Estimates from a network trained on simulations for known or invented materials

Cu2ZnGeSe4 (I-42m); ML-r2SCAN meta-GGA; ε_inf: 11.6
HfF4 (C2/c); ML-HSE06 hybrid DFT; ε_inf: 2.57